These calculated values have been blurred a little, so none is exact

With approximate HSE06, we obtain for an Al_Hf substitution next to substitutional Si on the Hf sublattice in m-HfO2 an energy released by the reaction Al_Hf(-1) + Si_Hf(0) → Al_Hf–Si_Hf(-1) of 0.62 eV. With approximate HSE06, we obtain for the nearest-neighbour pair of the Pt_Si substitutional defect and interstitial C in silicon (remark: Pt_Si–C_i(0) can rearrange into a lower defect; the host may rearrange around Pt_Si–C_i(0); Pt_Si–C_i can rearrange into a lower defect) an energy of the 0/-1 transition above the valence band top of 1.2 eV.